Values estimated by a neural network for real and hypothetical materials

ML-r2SCAN shifted to the HSE06 gap gives orthorhombic YCuSnSe₃ (space group Cmcm) a linear absorption coefficient (direct transitions, 589 nm) of 0.4 per μm. ML-r2SCAN shifted to the HSE06 gap predicts that K2Sn4O7 (space group P-3m1) has a linear absorption coefficient (direct transitions, 589 nm) of 0.0 per μm.